Rough figures, taken from calculations and perturbed at random.

Approximate r2SCAN puts the metastable (2−/3−) level relative to the valence band maximum for the lanthanum–calcium complex (La_Zr–Ca_Zr) in monoclinic ZrO₂ at about 0.90 eV.
The table lists the approximate r2SCAN metastable (0/−) level relative to the valence band maximum for Ti on In's site next to a vacancy of In in bixbyite In2O3 (Ia-3) as about 0.37 eV.
The short answer is that the approximate PBE0 metastable (3+/2+) level relative to the valence band maximum for the hydrogen–nitrogen complex (Hᵢ–N_O) in C-type Sc₂O₃ is 1.59 eV.
The table lists the approximate HSE06 metastable (−/2−) level relative to the valence band maximum for the copper–yttrium complex (Cuᵢ–Y_Hf) in monoclinic HfO₂ as 4.41 eV.
The entry for nitrogen substituting for oxygen (N_O) in monoclinic Ga₂O₃ records the approximate HSE06 metastable (4+/3+) level relative to the valence band maximum as 1.03 eV.
The approximate HSE06 result for the metastable (2−/3−) level relative to the valence band maximum of the oxygen–oxygen complex (Oᵢ–Oᵢ) in ZrHfO₄ (Pc, alloy in an ordered configuration) is 2.6 eV.
Density functional theory with approximate r2SCAN puts the metastable (−/2−) level relative to the valence band maximum for N on P's site next to a vacancy of In in zinc-blende InP (F-43m) (remark: N_P–v_In can rearrange into a lower defect) at about 0.4 eV.
For the metastable (2+/+) level relative to the valence band maximum for the nitrogen–fluorine complex (N_O–F_O) in m-ZrO₂, the approximate r2SCAN value is 1.25 eV.
Checked the approximate r2SCAN metastable (2+/+) level relative to the valence band maximum for the silicon–silicon complex (Si_N–Si_N) in β-Si₃N₄ and got 1.00 eV.
With approximate HSE06, the metastable (2−/3−) level relative to the valence band maximum for the hydrogen–vacancy complex (Hᵢ–v_Si) in ZrSiO₄ (I4₁/amd) is 2.89 eV.
Approximate HSE06 | La on Hf's site next to N on O's site in HfO2 (Pca21) | metastable (3+/2+) level relative to the valence band maximum | about 1.57 eV
Approximate HSE06 | the vacancy–magnesium complex (v_Ga–Mg_Ga) in zincblende GaAs (remark: Mg_Ga–v_Ga can rearrange into a lower defect) | metastable (−/2−) level relative to the valence band maximum | about 0.12 eV
Density functional theory with approximate r2SCAN puts the metastable (3+/2+) level relative to the valence band maximum for the titanium–silicon complex (Ti_Si–Si_C) in 4H-SiC at 0.1 eV.
We consider Ba on Hf's site next to In on Hf's site in monoclinic HfO2 (P21/c) (remark: the host may rearrange around Ba_Hf–In_Hf(-1)), for which the approximate HSE06 metastable (−/2−) level relative to the valence band maximum is 1.9 eV.
Estimated metastable (−/2−) level relative to the valence band maximum for the oxygen–silicon complex (Oᵢ–Si_Al) in corundum (Al₂O₃) (approximate HSE06): 7.1 eV.
For phosphorus substituting for silicon (P_Si) in zircon-type HfSiO₄, the metastable (−/2−) level relative to the valence band maximum at the approximate HSE06 level of theory is about 6.32 eV.
For the hydrogen–vacancy complex (Hᵢ–v_Al) in theta-Al₂O₃ (remark: v_Al–H_i(-4) may not be converged), the metastable (3−/4−) level relative to the valence band maximum at the approximate r2SCAN level of theory is about 3.8 eV.
Property: metastable (−/2−) level relative to the valence band maximum; system: Y on Al's site next to interstitial N in wurtzite AlN (P63mc); approximate r2SCAN value: 4.54 eV.
